Machine-learning estimates, not calculations

At the ML-estimated r2SCAN+rVV10 level, Ru(10-11) on LaGaO3(110) (remark: this method failed a lab check: work of separation) shows a work of separation of 1.73 J m-2.
According to ML-estimated r2SCAN+rVV10, MgPd(111) on Ir2Si(100) has a work of separation of 3.27 J m-2.
At the ML-estimated r2SCAN+rVV10 level, In(101) on LaNbO4(110) (remark: this method failed a lab check: work of separation) shows a work of separation of 0.62 J m-2.
According to ML-estimated r2SCAN+rVV10, W5Si3(110) on LiPd(10-10) has a work of separation of 3.62 J m-2.
According to ML-estimated r2SCAN+rVV10, LaSn3(111) on CdBr2(0001) [4H polytype] (remark: this method failed a lab check: work of separation) has a work of separation of 0.39 J m-2.
At the ML-estimated r2SCAN+rVV10 level, CoB(210) on Ge(100) (remark: this method failed a lab check: work of separation) shows a work of separation of 2.73 J m-2.
According to ML-estimated r2SCAN+rVV10, Cmcm ScGe(111) on P63/mmc WB2(0001) has a work of separation of 3.77 J m-2.
According to ML-estimated r2SCAN+rVV10, Pm-3m TiRu(110) on P-4m2 CdZnTe2(112) [zincblende (110)] (remark: this method failed a lab check: work of separation) has a work of separation of 2.11 J m-2.